Predictions of a model fitted to DFT for materials that may not exist.

formula  space group  case  method  remark  result
K3AgMnCl6  R-3c  -  ML-r²SCAN+U+rVV10  -  highest zone-center longitudinal optical phonon frequency 251 1/cm
SnGeSiS6  P-1  -  ML-r²SCAN+rVV10  -  Young's modulus of elasticity 32 GPa
SrGe3Te4  Pm  -  ML-r²SCAN+rVV10 and r²SCAN  -  maximum shear piezoelectric coefficient d 83 pC/N
Be₂Ge₂AsP₃  C2  Ag_{Ge} defect, growth conditions most conducive to defect formation  ML-r²SCAN with HSE06 band edges  further charges may be stable  formation energy E_f of the defect with charge 0 for a Fermi level at the top of the valence band 2.5 eV
C₂₂H₃₈O₆  P1  -  ML-r²SCAN  -  highest LO frequency of the IR-active modes 3255 1/cm
LaAuRuO4  Pbam  at 300 K  ML-r²SCAN  -  heat-capacity-weighted mean anharmonic linewidth relative to frequency (%) 1.9
junction between AlAs and AlₓGa₁₋ₓP (x = 0.8125), coherently strained to (001)-oriented GaAs  -  -  ML-HSE06 with spin–orbit coupling  -  predicted band gap E_g of Al₀.₈₁₂₅Ga₀.₁₈₇₅P 1.9 eV
PaAlSe₄  C2/m  temp. 300 K  ML-r²SCAN+rVV10  -  median mean free path of heat-carrying phonons 47 nm